# Output of a DFT surrogate for real and hypothetical materials (not first-principles results)

Task: estimate the ML-r2SCAN+U+rVV10 result for Tl3MnCl5 (space group I4/mcm).
Answer: electron effective mass 1.2 mₑ

Task: estimate the ML-r2SCAN meta-GGA result for the neutral V_P defect in MgP2 (space group Pa-3) (P-rich).
Answer: formation energy 1.9 eV

Q: What does ML-r2SCAN+rVV10 give for the (021) face of Na12Sr2CaO9 (space group Pm)?
A: The surface energy γ is 0.7 J m-2.

Q: What does ML-HSE06 with spin–orbit coupling give for an In0.5625Al0.3125Ga0.125As/In0.75Ga0.25As0.875P0.125 heterostructure, (110) orientation, at the in-plane lattice constant of In0.625Al0.375As (remark: this method failed a lab check)?
A: The conduction band offset E_c(In0.75Ga0.25As0.875P0.125) − E_c(In0.5625Al0.3125Ga0.125As) is -0.3 eV.